## AlPbZnO₆ (P3̄1c)
ML-r2SCAN+U results
remark: without LO-TO splitting
highest-frequency Γ mode without LO–TO splitting: 718 cm-1

## Ga₁₂Si₉S₅₂Se₂₇ glass
ML-r2SCAN+D3 results
remark: a learned potential made the glass
formation energy: -0.3 eV atom⁻¹